| compound | symmetry | theory | ω_p [eV] |
|---|---|---|---|
| Ni₆RhSb | P4/mmm | ML-r2SCAN | 4.04 |
| Al₃Hf₂ | C2/m | ML-r2SCAN | 3.85 |